Estimates, from a fitted model

# ML-estimated thermal conductivity κ [W/m·K]; ML-estimated highest optical mode frequency [wavenumbers]; ML-estimated characteristic Debye temperature [kelvins]
EuMg2TiAgH11 | 2.5, 1836, 399
Cu2Hg7P8Br6 (C2/m) | 0.9, 413, 168
titanium strontium antimonide (TiSrSb) | 2.9, 229, 231
iron platinum selenide (FePtSe) (Pca21) | 2.9, 253, 229
Nd3Ni6P3S11 | 1.9, 465, 347
CeSSbTe2 | 0.50, 246, 185
CaAg4P2 (R-3m) | 15, 283, 219
Nb4GeS4 | 3.4, 420, 354
ytterbium samarium molybdenum selenide (Yb3Sm3MoSe11) | 0.78, 244, 221
BeGeP2 | 56, 602, 554
Cs3ZrSe3.14S0.86 | 0.60, 367, 128
KC6Cl6 | 1.6, 1365, 192
Nb2SeB0.3Ir0.7 | 2.4, 493, 287
NbAsSe | 6.2, 296, 344
barium tin bismuth selenide (Ba3Sn1.06Bi1.94Se8) | 0.41, 220, 187
Cd0.54Zn0.46Te | 2.7, 179, 183